Formula & Symmetry & System & Method & Result \\
\hline
Eu2RuH4 & Pnma & - & ML-r²SCAN shifted to the HSE06 gap & α$_{dir}$(589 nm) 18.4 per μm \\
tetragonal SrV$_2$O$_4$ & I4$_1$/a & at a temperature of 300 K & ML-r²SCAN+U & lattice component of thermal diffusivity 2.66 mm²/s \\
Cs₂FrAsF₆ & Fm3̄m & - & ML-r²SCAN with spin–orbit coupling & conduction-electron spin splitting 0.0 meV \\
Li4LaY6Mg5Bi3 & C2/m & - & ML-DFT (r2SCAN) & R(633 nm) 50.1 % \\
monoclinic Hf$_3$Sc$_{12}$Co$_7$Au$_{28}$ & C2/m & - & ML-DFT (r2SCAN) & lowest unscreened intraband plasma energy over electric-field directions 2.15 eV \\
V7Ga4Ag21Se24S8 & I222 & at 300 K & ML-r²SCAN+rVV10 & wavenumber below which vibrational modes carry 90% of the heat current 55.1 cm⁻¹ \\
monoclinic CsK$_5$F$_6$ & P2$_1$/c & - & ML-r²SCAN shifted to the HSE06 gap & refractive index in the long-wavelength limit 1.420 \\
monoclinic Li$_{31}$CuO(CN$_2$)$_{15}$(OH) & Cm & - & ML-r²SCAN+rVV10 & cell volume per atom 10.3 Å³/atom \\